Estimated by a model fitted to DFT

Task: estimate the ML-predicted HSE06 result for a single Na interstitial in the first coordination shell of Li on the Hf sublattice in monoclinic HfO2 (space group P21/c).
Answer: binding energy for E_F pinned at the host's own trapped hole's level 0.39 eV